{"formula": "Ge2ON2", "sg": "Pnnm", "xc": "ML-HSE06", "estimated band gap [eV]": 4.14}